Im3̄m Ta(100)/Pm3̄m KMgF₃(100)
functional: ML-r²SCAN+rVV10 with HSE06 band edges
remark: this method failed a lab check
n-type SBH: 2.71 eV

P3̄m1 Ti₂O(011̄1)/Fm3̄m MgO(100), coincidence cell 2
functional: ML-r²SCAN+rVV10 with HSE06 band edges
remark: this method failed a lab check
n-type SBH: 2.22 eV

P6̄m2 TaN(101̄1)/P3̄m1 MgAl₂C₂(101̄1)
functional: ML-r²SCAN+rVV10 with HSE06 band edges
remark: this method failed a lab check
n-type SBH: 1.11 eV

Cmcm CaAg(001)/I23 Bi₁₂SiO₂₀(100), coincidence cell 3
functional: ML-r²SCAN+rVV10 with HSE06 band edges
remark: this method failed a lab check
n-type SBH: 0.44 eV

P6/mmm CoSn(0001)/P6₃22 BaAl₂O₄(0001)
functional: ML-r²SCAN+rVV10 with HSE06 band edges
remark: this method failed a lab check
n-type SBH: 2.12 eV

I4/mcm Ta₂Ni(211)/I4/mmm Sr₃Ti₂O₇(001), coincidence cell 2
functional: ML-r²SCAN+rVV10 with HSE06 band edges
remark: this method failed a lab check
n-type SBH: -0.07 eV

I4₁/amd YSi₂(103)/I4₁/amd HfSiO₄(101), coincidence cell 2
functional: ML-r²SCAN+rVV10 with HSE06 band edges
remark: this method failed a lab check
n-type SBH: 3.27 eV

Fm-3m NbN(100) on Pna21 LiB3O5(100)
functional: ML-r²SCAN+rVV10 with HSE06 band edges
remark: this method failed a lab check
n-type SBH: 2.75 eV

Im3̄m Li(110)/Pnma CaZrO₃(010)
functional: ML-r²SCAN+rVV10 with HSE06 band edges
remark: this method failed a lab check
n-type SBH: 0.73 eV

Im3̄m K(111)/I4/mmm Bi₂O₂Se(103)
functional: ML-r²SCAN+rVV10 with HSE06 band edges
remark: this method failed a lab check
n-type SBH: -0.76 eV

P63/mmc Re(10-11) on Cmc21 ZrGeTe4(010)
functional: ML-r²SCAN+rVV10 with HSE06 band edges
remark: this method failed a lab check
n-type SBH: 0.30 eV

Cmce Ga(001)/I4̄2d CuBS₂(101)
functional: ML-r²SCAN+rVV10 with HSE06 band edges
remark: this method failed a lab check
n-type SBH: 1.64 eV

P6₃/mmc V₂AlC(0001)/I4/mmm Sr₃Ti₂O₇(001)
functional: ML-r²SCAN+rVV10 with HSE06 band edges
remark: this method failed a lab check
n-type SBH: -0.01 eV

Fm-3m Ag(100) on F-43m GaP(100)
functional: ML-r²SCAN+rVV10 with HSE06 band edges
remark: this method failed a lab check
n-type SBH: 1.47 eV

Pnma HfSi(110)/R3̄ NiTiO₃(0001)
functional: ML-r²SCAN+rVV10 with HSE06 band edges
remark: this method failed a lab check
n-type SBH: 0.97 eV

I4/m Ti₅Te₄(110)/Pm3̄m TlBr(110), coincidence cell 2
functional: ML-r²SCAN+rVV10 with HSE06 band edges
remark: this method failed a lab check
n-type SBH: -0.23 eV